Calculated results with some random noise added

{"formula": "4H-SiC", "case": "P substituting for Si next to substitutional P on the Si site", "xc": "approximate HSE06", "equilibrium binding energy at mid-gap [eV]": -0.7}
{"formula": "TiN", "case": "substitutional Si on the Ti sublattice diffusing with a Ti vacancy, rock-salt", "xc": "approximate r2SCAN", "remark": "The lowest form has the vacancy as far from the guest as the definition allows, so they may repel, and be kept together only by the definition", "energy barrier for diffusion (excluding formation) (in all three dimensions) [eV]": 4.2}
{"formula": "cubic diamond (C)", "case": "one Sn atom in place of a host C atom next to substitutional O on the C site", "xc": "approximate HSE06", "ε(+2/+1) − E_V [eV]": 0.17}
{"formula": "anatase TiO2", "case": "complex of one Mg atom in place of a host Ti atom and an extra H atom between lattice sites at nearest-neighbour separation", "xc": "approximate HSE06", "binding energy (positive if they attract) (between neutral defects) [eV]": 2.68}
{"formula": "HfZrO4", "sg": "Pc", "case": "W occupying one Hf site adjacent to one Y atom in place of a host Zr atom, an ordered alloy", "xc": "approximate HSE06", "remark": "some electrons of W_Hf–Y_Zr(-7) may be the host's own; W_Hf–Y_Zr(-7) may not be converged; some electrons of W_Hf(-6) may be the host's own; W_Hf(-6) may not be converged; the host may rearrange around W_Hf(-6)", "equilibrium binding energy at the conduction band's bottom [eV]": -0.62}
{"formula": "o-HfO2", "sg": "Pca21", "case": "nearest-neighbor pair of an O vacancy and substitutional La on the Hf sublattice", "xc": "approximate HSE06", "energy lowering upon pairing, La_Hf(-1) + v_O(-2) → La_Hf–v_O(-3) [eV]": 0.44}
{"formula": "alpha-quartz SiO2", "sg": "P3221", "case": "nearest-neighbor pair of a vacant O site and a Mg_Si substitution", "xc": "approximate HSE06", "ε(0/-1) above the valence band maximum [eV]": 5.64}
{"formula": "ZnTe", "sg": "F-43m", "case": "K migration by the interstitial mechanism, zinc-blende, charge +1", "xc": "approximate HSE06", "remark": "The lowest form's or the saddle's largest moves, in the smaller cell and then in HSE06, add up to over 0.8 Å, so HSE06's value is less sure", "migration barrier (in all three dimensions) [eV]": 0.96}
{"formula": "rock-salt MgO", "case": "Al substituting for Mg paired with Na at a Mg site", "xc": "approximate HSE06", "neutral binding energy [eV]": 6.9}
{"formula": "bixbyite In2O3", "case": "complex of substitutional N on the O site and the Ga-on-In substitution at nearest-neighbour separation", "xc": "approximate HSE06", "+2/+1 ionization level above the VBM [eV]": 1.84}
{"formula": "C54 TiSi2", "case": "Re_Ti bound to a nearest-neighbour Ti vacancy", "xc": "approximate r2SCAN", "remark": "In r2SCAN the search met a form with two or more host atoms on other elements' sites, 1.6 eV under the path's top", "migration barrier (in all three dimensions) [eV]": 5.33}
{"formula": "corundum (Al2O3)", "case": "complex of Ga at an Al site and a vacancy on the Al site", "xc": "approximate HSE06", "remark": "Ga_Al–v_Al(+2) can rearrange into a lower defect; Ga_Al–v_Al(+1) can rearrange into a lower defect; Ga_Al–v_Al can rearrange into a lower defect", "transition level below conduction band (+2/+1) [eV]": 7.77}